Estimated by a model fitted to DFT

ML-estimated HSE06 predicts that the $\mathrm{P_{Hf}}$–$\mathrm{Ti_{Hf}}$ center in monoclinic hafnium oxide (P2$_{1}$/c) has an E$_{bind}$ for ($\mathrm{P_{Hf}}$-$\mathrm{Ti_{Hf}}$)$^{×}$ formed from $\mathrm{P_{Hf}}^{•}$ + $\mathrm{Ti_{Hf}}$′ (> 0 is attractive) of 0.52 eV.
surrogate HSE06 predicts that Zr on Si's site next to a vacancy of Si in 4H-SiC (P63mc) has an E$_{bind}$ for n-type limit, E$_{F}$ = E$_{c}$ (> 0 is attractive) of 0.72 eV.
ML-HSE06 predicts that the $\mathrm{S_{O}}$–$\mathrm{Sn_{Ti}}$ center in rutile (titanium dioxide) has an E$_{bind}$ for Fermi level at the host's own trapped hole's level (> 0 is attractive) of -0.18 eV.
ML-predicted HSE06 gives the $\mathrm{La_{Hf}}$–$\mathrm{Si_{Zr}}$ center in monoclinic ordered Hf$_{0.5}$Zr$_{0.5}$O$_{2}$ (Pc) (alloy with ordered site occupancy) an E$_{bind}$ for ($\mathrm{La_{Hf}}$-$\mathrm{Si_{Zr}}$)$^{••}$ formed from $\mathrm{La_{Hf}}^{•}$ + $\mathrm{Si_{Zr}}^{•}$ (> 0 is attractive) of 0.66 eV.
ML-predicted HSE06 gives the $\mathrm{Mn_{Al}}$–$\mathrm{Y_{Al}}$ center in 2H-aluminum nitride an E$_{bind}$ for ($\mathrm{Mn_{Al}}$-$\mathrm{Y_{Al}}$)$^{••}$ formed from $\mathrm{Mn_{Al}}^{••}$ + $\mathrm{Y_{Al}}^{×}$ (> 0 is attractive) of 0.17 eV.
ML-estimated HSE06 predicts that the $\mathrm{Bi_{Si}}$–$\mathrm{Mn_{i}}$ center in c-silicon has an E$_{bind}$ for ($\mathrm{Bi_{Si}}$-$\mathrm{Mn_{i}}$)$^{•}$ formed from $\mathrm{Bi_{Si}}^{•}$ + $\mathrm{Mn_{i}}^{×}$ (> 0 is attractive) of 0.17 eV.
estimated HSE06 gives S on O's site next to Sr on Si's site in α-quartz SiO2 (P3221) an E$_{bind}$ for ($\mathrm{S_{O}}$-$\mathrm{Sr_{Si}}$)$^{••}$ formed from $\mathrm{S_{O}}^{•}$ + $\mathrm{Sr_{Si}}^{•}$ (> 0 is attractive) of 5.12 eV.
estimated HSE06 predicts that Li on Zr's site next to interstitial O in monoclinic ZrO2 (P21/c) has an E$_{bind}$ for ($\mathrm{Li_{Zr}}$-$\mathrm{O_{i}}$)′ formed from $\mathrm{Li_{Zr}}$′ + $\mathrm{O_{i}}^{×}$ (> 0 is attractive) of 1.41 eV.
ML-HSE06 gives Ta on In's site next to Ta on In's site in zinc-blende InP (F-43m) an E$_{bind}$ for ($\mathrm{Ta_{In}}$-$\mathrm{Ta_{In}}$)$^{×}$ formed from $\mathrm{Ta_{In}}^{×}$ + $\mathrm{Ta_{In}}^{×}$ (> 0 is attractive) of 0.35 eV.
ML-predicted HSE06 gives the $\mathrm{Al_{Si}}$–$\mathrm{Ni_{i}}$ center in orthorhombic Si$_{2}$N$_{2}$O (disilicon dinitride oxide) (Cmc2$_{1}$) an E$_{bind}$ for ($\mathrm{Al_{Si}}$-$\mathrm{Ni_{i}}$)′′′ formed from $\mathrm{Al_{Si}}$′ + $\mathrm{Ni_{i}}$′′ (> 0 is attractive) of -0.81 eV.
ML-estimated HSE06 predicts that the $\mathrm{Hf_{Ga}}$–$\mathrm{Mo_{Ga}}$ center in monoclinic gallium oxide has an E$_{bind}$ for ($\mathrm{Hf_{Ga}}$-$\mathrm{Mo_{Ga}}$)$^{•}$ formed from $\mathrm{Hf_{Ga}}^{•}$ + $\mathrm{Mo_{Ga}}^{×}$ (> 0 is attractive) of 0.07 eV.
ML-HSE06 gives the $\mathrm{P_{Si}}$–$\mathrm{Cr_{i}}$ center in β-silicon nitride an E$_{bind}$ for ($\mathrm{P_{Si}}$-$\mathrm{Cr_{i}}$)′′ formed from $\mathrm{P_{Si}}$′ + $\mathrm{Cr_{i}}$′ (> 0 is attractive) of 2.64 eV.